Machine-learning estimates, not calculations

## hexagonal AuSn(0001) on orthorhombic ZrSi2(001)
ML-r2SCAN+rVV10 results
work per unit area to separate the interface into two free surfaces: 2.11 J/m^2

## monoclinic Lu2WO6(001) on orthorhombic Sr2GeSe4(100)
ML-r2SCAN+rVV10 results
work per unit area to separate the interface into two free surfaces: 0.95 J/m^2

## orthorhombic CoB(001) on trigonal Ti6O(10-10)
ML-r2SCAN+rVV10 results
work per unit area to separate the interface into two free surfaces: 5.7 J/m^2

## tetragonal NbAs(101) on cubic TiRu(110)
ML-r2SCAN+rVV10 results
work per unit area to separate the interface into two free surfaces: 3.63 J/m^2

## cubic Mo(110) on orthorhombic V2C(010)
ML-r2SCAN+rVV10 results
work per unit area to separate the interface into two free surfaces: 5.04 J/m^2

## hexagonal Co(10-11) on orthorhombic Y3Ge5(010)
ML-r2SCAN+rVV10 results
work per unit area to separate the interface into two free surfaces: 2.86 J/m^2

## Im-3m Nb(110) on Cmcm ZrSi(001)
ML-r2SCAN+rVV10 results
work per unit area to separate the interface into two free surfaces: 3.45 J/m^2

## tetragonal Nb5Si3(110) on cubic YZn(111)
ML-r2SCAN+rVV10 results
work per unit area to separate the interface into two free surfaces: 3.16 J/m^2

## Pt(111)/SrF2(111) (fluorite type)
ML-r2SCAN+rVV10 results
remark: this method failed a lab check: a work of adhesion's change between two substrates
reversible work per unit area to separate the interface into two free surfaces: 0.58 J/m^2

## Pd(001) on Ti-ended TiB2(0001) (aluminium diboride structure)
ML-r2SCAN+rVV10 results
remark: this method has passed no lab check, and failed one on pairs that react
reversible work per unit area to separate the interface into two free surfaces: 6.08 J/m^2

## P-3m1 Ag2F(01-11) on Pm-3m BaSnO3(110)
ML-r2SCAN+rVV10 results
remark: this method failed a lab check: work of separation
work per unit area to separate the interface into two free surfaces: 1.32 J/m^2

## tetragonal MoO2(101) on cubic Pd(111)
ML-r2SCAN+rVV10 results
work per unit area to separate the interface into two free surfaces: 2.46 J/m^2

## P63/mmc Ru(10-10) on Fm-3m ThGe(100)
ML-r2SCAN+rVV10 results
work per unit area to separate the interface into two free surfaces: 3.98 J/m^2

## orthorhombic Pd3Te2(021) on trigonal Ag2BaS2(0001)
ML-r2SCAN+rVV10 results
remark: this method failed a lab check: work of separation
work per unit area to separate the interface into two free surfaces: 1.02 J/m^2

## cubic HgF2(110) on cubic ZnSe(100)
ML-r2SCAN+rVV10 results
work per unit area to separate the interface into two free surfaces: 1.3 J/m^2

## tetragonal YB4(100) on cubic ZrRu(111)
ML-r2SCAN+rVV10 results
work per unit area to separate the interface into two free surfaces: 3.42 J/m^2